Surrogate-model predictions for materials that may not exist.

P3̄m1 Ta₂C(101̄0)/P4/mmm TiAl(001) was studied in ML-r2SCAN+rVV10 (remark: this method failed a lab check), where its work of separation equals 5.3 J/m².